Estimated by a model fitted to DFT

Pm-3m HfRu(110) on P63/mmc Dy(10-11) / ML-predicted r²SCAN+rVV10 / ideal work of separation (W_sep) 3.1 J m⁻²
LiZn(111) on a CaWO₄(001) substrate / ML-predicted r²SCAN+rVV10 (remark: this method failed a lab check: work of separation) / ideal work of separation (W_sep) 0.9 J m⁻²
Ru₂Si(010) on a FeSi(110) substrate / ML-predicted r²SCAN+rVV10 (remark: this method failed a lab check: work of separation) / ideal work of separation (W_sep) 4.4 J m⁻²
Os(0001) coating on Al-terminated Ti₂AlN(0001) (211 MAX structure) / ML-predicted r²SCAN+rVV10 (remark: this method has passed no lab check, and failed one on pairs that react) / separation work 4.2 J m⁻²
Au(110) on a ZrRu(110) substrate / ML-predicted r²SCAN+rVV10 / ideal work of separation (W_sep) 3.4 J m⁻²
Im-3m W(111) on Fm-3m Ca(100) / ML-predicted r²SCAN+rVV10 / ideal work of separation (W_sep) 2.5 J m⁻²
CoAl(110) coating on HfC(001) (rock salt structure) / ML-predicted r²SCAN+rVV10 (remark: this method has passed no lab check, and failed one on pairs that react) / separation work 2.7 J m⁻²
ZnAs(010) on an YScO₃(001) substrate / ML-predicted r²SCAN+rVV10 / ideal work of separation (W_sep) 1.1 J m⁻²